Machine-learning estimates, not calculations

* β-Si3N4, Fe at a Si site next to Zn in place of one Si atom: estimated HSE06 (remark: shallow levels aren't counted) (-2/-3) level measured from the valence band maximum 2.67 eV
* wurtzite GaN in P63mc, interstitial Cl atom directly beside substitutional Ge on the Ga site: ML-estimated HSE06 (remark: shallow levels aren't counted) location of ε(+1/0) above the valence band edge 2.05 eV
* HfO2 in Pca2_1, orthorhombic, defect pair of vanadium in an interstitial position and an As-for-O substitution: ML-HSE06 (remark: shallow levels aren't counted) charge-state transition level (4+/6+) referenced to the VBM 1.57 eV
* zinc-blende ZnS, single Fe interstitial and C substituting for S side by side: ML-HSE06 (remark: shallow levels aren't counted) transition level above valence band (-1/-2) 3.34 eV
* wurtzite AlN, La_Al-Mn_Al complex: surrogate HSE06 (remark: shallow levels aren't counted) (0/-1) level measured from the valence band maximum 2.55 eV
* 4H-SiC in P63mc, nearest-neighbor pair of Ge in place of one C atom and Al in place of one Si atom: estimated HSE06 (remark: shallow levels aren't counted) E(0/-1) − E_VBM 1.31 eV
* diamond cubic Si, substitutional Al impurity paired with vanadium at an interstitial site: ML-HSE06 hybrid DFT (remark: shallow levels aren't counted) trap level E_t − E_v (+/0) 0.88 eV
* monoclinic ZrO2 in P21/c, Li on Zr's site next to interstitial vanadium (V, which isn't a vacancy): estimated DFT-HSE06 (remark: shallow levels aren't counted) transition level above valence band (0/-1) 3.28 eV
* In0.5Ga0.5As, with In and Ga in alternate (001) planes (the real alloy is mostly random), Na_In-Sr_In complex: estimated HSE06 (remark: shallow levels aren't counted) energy of the 0/-1 transition above the valence band top 0.11 eV
* HfZrO4 in Pc, Cu on the Hf site next to Ga on the Hf site, an ordered alloy: estimated HSE06 (remark: shallow levels aren't counted) 0/-1 ionization level above the VBM 1.04 eV
* β-Ga2O3, Cd at a site normally held by Ga and the Ga interstitial side by side: surrogate HSE06 (remark: shallow levels aren't counted) E(+2/0) − E_VBM 4.1 eV
* theta-Al2O3, sulfur substituting for oxygen paired with a Sc_Al substitution: estimated HSE06 (remark: shallow levels aren't counted) thermodynamic charge transition level (+3/+2) from the valence band 0.34 eV
* quartz (SiO2) in P3221, K_i-O_i complex: ML-estimated HSE06 (remark: shallow levels aren't counted) (0/-1) level measured from the valence band maximum 3.25 eV
* MgO in Fm-3m, nearest-neighbour pair of K at an interstitial site and a vacancy left by a missing O atom: ML-estimated HSE06 (remark: shallow levels aren't counted) (+3/+2) level measured from the valence band maximum 2.14 eV
* alpha-SnO in P4/nmm, single F atom replacing O in the first coordination shell of a single Be atom replacing Sn: ML-predicted HSE06 (remark: shallow levels aren't counted) +1/-1 ionization level above the VBM 0.32 eV
* orthorhombic Si2N2O, C_N-Cl_O complex: ML-HSE06 (remark: shallow levels aren't counted) transition level above valence band (0/-2) 5.2 eV
* HfSiO4 in I41/amd, interstitial Na next to interstitial Si: ML-predicted HSE06 (remark: shallow levels aren't counted) position of the -1/-2 level above the VBM 7.15 eV
* zinc-blende GaAs, one Cu atom in place of a host Ga atom adjacent to an interstitial N atom: ML-predicted HSE06 (remark: shallow levels aren't counted) position of the -1/-2 level above the VBM 1.09 eV
* zinc-blende GaP in F-43m, substitutional lithium on the gallium sublattice next to a magnesium atom occupying a gallium site: estimated HSE06 (remark: shallow levels aren't counted) thermodynamic charge transition level (-1/-2) from the valence band 0.52 eV
* rutile SnO2 in P42/mnm, Mg_Sn-Ni_i pair: estimated HSE06 (remark: shallow levels aren't counted) location of ε(+2/+1) above the valence band edge 0.34 eV
* SiGe, ordered as zinc blende (the real alloy is random), single Ni atom replacing Ge immediately neighbouring a single F interstitial: estimated HSE06 (remark: shallow levels aren't counted) (-1/-2) level measured from the valence band maximum 1.04 eV
* A-type La2O3, B on La's site next to Zr on La's site: ML-predicted HSE06 (remark: shallow levels aren't counted) energy of the +4/+3 transition above the valence band top 0.11 eV
* cubic BN, C on B's site next to Ga on B's site: ML-predicted HSE06 (remark: shallow levels aren't counted) transition level above valence band (+1/0) 4.85 eV
* tetragonal SrTiO3 in I4/mcm, Re on Sr's site next to interstitial H: estimated HSE06 (remark: shallow levels aren't counted) transition level above valence band (+4/+3) 1.83 eV
* germanium, As_Ge-Na_i pair: ML-HSE06 (remark: shallow levels aren't counted) transition level above valence band (+2/0) 0.54 eV
* bixbyite In2O3, 1NN complex of substitutional Ga on the O site with F occupying one O site: estimated HSE06 (remark: shallow levels aren't counted) transition level above valence band (+1/0) 1.85 eV
* bixbyite Sc2O3, single Mg atom replacing Sc in the first coordination shell of Sb on the Sc sublattice: ML-predicted HSE06 (remark: shallow levels aren't counted) position of the +1/-1 level above the VBM 3.68 eV
* cubic BAs in F-43m, Sb at a site normally held by B next to a single P atom replacing B: ML-estimated HSE06 (remark: shallow levels aren't counted) thermodynamic +1/0 level above the valence band 1.43 eV
* wurtzite ZnO, Sn on the Zn site paired with interstitial Be: surrogate HSE06 (remark: shallow levels aren't counted) ε(+4/+2) − E_V 1.51 eV
* ZrSiO4 in I41/amd, N occupying one O site directly beside Li substituting for Si: surrogate HSE06 (remark: shallow levels aren't counted) thermodynamic +2/+1 level above the valence band 1.97 eV
* zinc-blende AlAs in F-43m, one H atom in an interstitial position in the first coordination shell of substitutional Zn on the Al site: ML-HSE06 (remark: shallow levels aren't counted) transition level above valence band (0/-2) 1.65 eV
* 2H-WS2 in P63/mmc, Mo at a site normally held by W immediately neighbouring a single Cr interstitial: surrogate HSE06 (remark: shallow levels aren't counted) transition level above valence band (+1/0) 1.3 eV